Estimates from a network trained on simulations for materials that may not exist.

Task: estimate the ML-DFT-r2SCAN result for amorphous Mo81La19 oxide (remark: a learned potential made the glass).
Answer: static dielectric constant 13.7

Task: estimate the ML-DFT-HSE06 result for La3ZrGa3O11 (P31m).
Answer: estimated band gap 5.45 eV

Task: estimate the ML-DFT-r2SCAN result for the Co2B/CdTe (001) interface.
Answer: interface energy 1.82 J/m²

Task: estimate the ML-DFT-r2SCAN result for crystalline WLu on amorphous HfO2 (remark: a learned potential made the glass).
Answer: unrelaxed work of separation 4.09 J/m²

Q: What does ML-r2SCAN with HSE06 band edges give for ScPt3 on AlGaN2(10-10) (remark: this method failed a lab check)?
A: The electron barrier is 2.04 eV.

Q: What does ML-r2SCAN+rVV10 give for a dilute As impurity in hexagonal C (carbon) (P6_3/mmc)?
A: The heat of solution from its element is 6.08 eV.

Task: estimate the ML-DFT-r2SCAN result for triclinic YBi2SbO7 (P-1) (remark: without LO-TO splitting).
Answer: highest zone-center phonon 714 cm-1

Task: estimate the ML model of a dielectric-dependent hybrid + SOC result for the junction between KTaO3 and AgTaO3, (001) orientation, at the in-plane lattice constant of Sr0.5Ca0.5SnO3 (remark: this method failed a lab check).
Answer: hole barrier from the first layer into the second -0.65 eV

Task: estimate the ML-HSE06 + SOC result for the junction between Ga0.3125Al0.6875As and Zn0.8125Mg0.1875S0.25Se0.75, (001) orientation, at the in-plane lattice constant of ZnSe (remark: this method failed a lab check).
Answer: electron barrier from the first layer into the second -0.25 eV

Task: estimate the ML-r2SCAN+rVV10 result for melt-quenched amorphous Si0.64P0.24Zn0.12O2 (remark: a learned potential made the glass).
Answer: formation energy -2.68 eV/atom

Task: estimate the ML-DFT-r2SCAN result for YFe7Se6O30 (Pbcn).
Answer: bulk modulus 91 GPa

Q: What does ML-DFT-r2SCAN give for a single Hf ↔ Ti site swap in cubic Ti3HfN4 (Pm-3m) (charge: 0)?
A: The energy to exchange two nearby atoms is -0.20 eV.

Q: What does ML-DFT-r2SCAN give for the (111) surface of Ta11Al4 (P-1)?
A: The work function is 4.06 eV.

Q: What does ML-DFT-r2SCAN give for Ca23ZnZr4O32 (Amm2)?
A: The electron effective mass is 0.80 m_e.

Task: estimate the ML-r2SCAN+rVV10 result for Cr(110) on MoSi-ended Mo5Si3(110) (W5Si3 structure) (remark: this method failed a lab check).
Answer: work of separation 4.36 J/m²

Q: What does ML-DFT-r2SCAN give for hexagonal Ba3NTe (P6_3/mmc)?
A: The resistivity at 300 K is 109 μΩ cm.

Q: What does ML-r2SCAN+rVV10 give for rhombohedral Cs2Ba2Te3 (R-3m)?
A: The formation energy is -1.68 eV/atom.

Q: What does ML-r2SCAN+rVV10 with HSE06 band edges give for a film of 3C-Ag (100) on orthorhombic InGaN2 (100) [wurtzite (11-20)] (remark: this method failed a lab check)?
A: The electron barrier is 0.31 eV.

Task: estimate the ML-r2SCAN+rVV10 result for Rh(111) on Ti2N(101) (anti-rutile structure) (remark: this method failed a lab check).
Answer: work of separation 4.29 J/m²

Q: What does ML-HSE06 + SOC give for the junction between Ge0.8125Si0.1875 and Ge0.5Si0.5, (110) orientation, at the in-plane lattice constant of Si (remark: this method failed a lab check)?
A: The hole barrier from the first layer into the second is 0.34 eV.

Q: What does ML-DFT-r2SCAN give for triclinic Pt2Mg13(221) (P-1)?
A: The surface energy is 0.85 J/m2.

Task: estimate the ML-DFT-r2SCAN result for MgZnGa3Cu3O10 (P3m1).
Answer: formation energy -1.61 eV/atom

Task: estimate the ML-DFT-r2SCAN result for triclinic LiTe2Ge2NOF18 (P-1).
Answer: formation energy -2.24 eV/atom

Q: What does ML-DFT-HSE06 give for trigonal Ra2InPaO6 (P-3m1)?
A: The estimated band gap is 4.87 eV.